formula & symmetry & case & functional & remark & result \\
\hline
SbI3 & R-3 & antimony vacancy (V_Sb) & ML-r²SCAN+rVV10 with HSE06 band edges & further charges may be stable & (1+/0) defect level above the top of the valence band 0.71 eV \\
a-Ge0.19As0.2Sb0.05Te0.49Se0.07 & - & - & ML-r²SCAN+D3 & a learned potential made the glass & estimated bandgap energy with band tails omitted 1.05 eV \\
CoGaTe & F-43m & - & ML-r²SCAN & - & estimated bandgap 0.00 eV \\
Ga2SiSe & I-42d & - & ML-r²SCAN+rVV10 & - & static ε_r 14.1 \\
CaWO4 (101) (I41/a) with a NbAs (001) (I41md) overlayer, lattice match 2 & - & - & ML-r²SCAN+rVV10 & this method failed a lab check & work of interfacial separation 1.35 J/m² \\
SnIrSc4 & P21/m & - & ML-r²SCAN & - & formation enthalpy -0.70 eV/atom \\
HfS2 & P-3m1 & Ta on Hf's site, in the growth that favours it most & ML-r²SCAN+rVV10 with HSE06 band edges & further charges may be stable & defect formation energy E^f for a mid-gap Fermi level 0.20 eV \\
single-layer ZrNCl in contact with Zn (0001) & - & - & ML-r²SCAN+rVV10 & - & work of adhesion W_adh for rigid separation 0.31 J/m² \\